Task: estimate the ML-r²SCAN+rVV10 result for C4H3NO3 [P21/c, #14].
Answer: mean electron effective mass 3.9 electron masses

Q: What does ML-r2SCAN give for MgAgPdF6 (magnesium silver palladium fluoride) [C2/c, #15]?
A: The mean electron effective mass is 5.2 electron masses.

Q: What does ML-r²SCAN+rVV10 give for MoTcBr7 [R-3m]?
A: The mean electron effective mass is 4.2 electron masses.

Task: estimate the ML-r2SCAN result for Sr5ZrTi4O15 (strontium zirconium titanium oxide) [R-3m, #166].
Answer: mean electron effective mass 0.79 electron masses